Machine-learning estimates, not calculations

film of YCu5(11-21) [P6/mmm] on LaCu2(0001) [P6/mmm] by surrogate r²SCAN+rVV10 => work per unit area to separate the interface into two free surfaces 2.93 J/m2
film of Ti2AlN(0001) [P63/mmc] on Cs(111) [Im-3m] by surrogate r²SCAN+rVV10 => work per unit area to separate the interface into two free surfaces 0.88 J/m2